Surrogate-model predictions

Within estimated r2SCAN+rVV10, Cmcm Pd3Te2(010) on R-3m Ba3V2O8(01-12) (remark: this method failed a lab check: work of separation) is found to have a work of separation W$_{sep}$ of 0.7 J/m^2. Within estimated r2SCAN+rVV10, the rhombohedral Ni3S2(10-11)/rhombohedral LiCoO2(10-14) interface (remark: this method failed a lab check: work of separation) is found to have a work of separation W$_{sep}$ of 1.2 J/m^2. Within estimated r2SCAN+rVV10, SnO (001) [P4/nmm] covered by CoGe (001) [C2/m] (remark: this method failed a lab check: work of separation) is found to have a work of separation W$_{sep}$ of 1.5 J/m^2. Within estimated r2SCAN+rVV10, ZnSnAs$_{2}$ (100) [I-42d] covered by Al (110) [Fm-3m] (remark: this method failed a lab check: work of separation) is found to have a work of separation W$_{sep}$ of 1.3 J/m^2. GaAs (110) [F-43m] covered by PtP$_{2}$ (100) [Pa-3] was studied in estimated r2SCAN+rVV10, where its work of separation W$_{sep}$ equals 1.4 J/m^2. Nb$_{3}$Al$_{2}$C (110) [P4$_{1}$32] covered by Ti$_{3}$InN (110) [Pm-3m] was studied in estimated r2SCAN+rVV10, where its work of separation W$_{sep}$ equals 4 J/m^2. Zn (0001) [P6$_{3}$/mmc] covered by Mo$_{2}$C (111) [Pbcn] was studied in estimated r2SCAN+rVV10, where its work of separation W$_{sep}$ equals 2.9 J/m^2. Li$_{3}$Sb (100) [Fm-3m] covered by Rh (111) [Fm-3m] was studied in estimated r2SCAN+rVV10 (remark: this method failed a lab check: work of separation), where its work of separation W$_{sep}$ equals 2.3 J/m^2. LaP (100) [Fm-3m] covered by YZn (111) [Pm-3m] was studied in estimated r2SCAN+rVV10 (remark: this method failed a lab check: work of separation), where its work of separation W$_{sep}$ equals 1.7 J/m^2. InS (010) [Pnnm] covered by TaN (100) [Fm-3m] was studied in estimated r2SCAN+rVV10 (remark: this method failed a lab check: work of separation), where its work of separation W$_{sep}$ equals 1.7 J/m^2. In (101) [I4/mmm] covered by CoPt (100) [P4/mmm] was studied in estimated r2SCAN+rVV10, where its work of separation W$_{sep}$ equals 2.9 J/m^2. Within estimated r2SCAN+rVV10, GaTe (20-1) [C2/m] covered by Pt (110) [Fm-3m] (remark: this method failed a lab check: work of separation) is found to have a work of separation W$_{sep}$ of 1.4 J/m^2. the Os (0001)/KBr (110) interface was studied in estimated r2SCAN+rVV10 (remark: this method failed a lab check: a work of adhesion's change between two substrates), where its work of separation W$_{sep}$ equals 0.5 J/m^2. Within estimated r2SCAN+rVV10, GeS (001) [Pnma] covered by TlCl (100) [Pm-3m] is found to have a work of separation W$_{sep}$ of 0.2 J/m^2. the Tl (0001)/LiGaO$_{2}$ (010) interface was studied in estimated r2SCAN+rVV10 (remark: this method failed a lab check: a work of adhesion's change between two substrates), where its work of separation W$_{sep}$ equals 0.6 J/m^2. Within estimated r2SCAN+rVV10, the Tl (0001)/RuO$_{2}$ (101) interface (remark: this method has passed no lab check, and failed one on pairs that react) is found to have a work of separation W$_{sep}$ of 1 J/m^2.